Estimates for ideal, clean interfaces

estimated r2SCAN+rVV10 run on Cmc21 SrBi2Ta2O9(100) on P-3m1 AgScSe2(10-10) finished: work of separation = 1 J/m²
estimated r2SCAN+rVV10 run on Pm-3m ZrRh3(111) on R-3 NaBiO3(0001) (remark: this method failed a lab check: work of separation) finished: work of separation = 4.3 J/m²
estimated r2SCAN+rVV10 run on film of tetragonal titanium aluminide (101) on hexagonal vanadium phosphide (10-10) finished: work of separation = 3.3 J/m²
estimated r2SCAN+rVV10 run on film of rhombohedral RbYS2(0001) on cubic chromium nitride (100) finished: work of separation = 0.3 J/m²
estimated r2SCAN+rVV10 run on film of tetragonal titanium trialuminide (001) on MAX-phase V2GaC(0001) finished: work of separation = 4.4 J/m²
estimated r2SCAN+rVV10 run on film of tetragonal K2HgO2(001) on chalcopyrite CaGeN2(001) finished: work of separation = 0.8 J/m²
estimated r2SCAN+rVV10 run on film of tetragonal Pd4Se(100) on cubic aluminum phosphide (100) (remark: this method failed a lab check: work of separation) finished: work of separation = 3.7 J/m²
estimated r2SCAN+rVV10 run on Fm-3m Cu(100) on Fddd TiGe2(111) finished: work of separation = 2.6 J/m²